We used a machine-learned model to estimate what the named method would give for every value below; these are not calculations or measurements. Some random noise has been added.

The predicted segregation energy per dopant atom for an interface between TaSn2 (relaxed from COD 1527604) and Si (001) containing a single Ta interstitial (remark: an idealized interface), using ML-predicted r2SCAN, is -2.3 eV.
Property: binding energy (positive if they attract) (between neutral defects); system: the Bi–Cu complex (Bi_Si–Cuᵢ) in diamond cubic Si; ML-predicted HSE06 value: -0.40 eV.
The E_b (neutral pair from neutral constituents, isolated defects minus complex) that ML-predicted HSE06 assigns to a vacancy of Si next to As on N's site in beta-Si3N4 (P63/m) is 7.20 eV.
The ML-predicted r²SCAN+rVV10 work of separation for a layer of Al (111) on a substrate of HfC (110) (rock salt type) with 1/3 ML of P sandwiched between them (remark: this method has passed no lab check, and failed one on pairs that react) is 2.0 J m⁻².
